Surrogate-model predictions

{"compound": "AgInSe₂(103) (I4̄2d)/LiI(110) (Fm3̄m) interface", "method": "ML-predicted r2SCAN+rVV10", "W_sep [J/m^2]": 0.4}
{"compound": "BaMg₂P₂(0001) (P3̄m1)/CsCuO(110) (Cmcm) interface", "method": "ML-predicted r2SCAN+rVV10", "W_sep [J/m^2]": 0.4}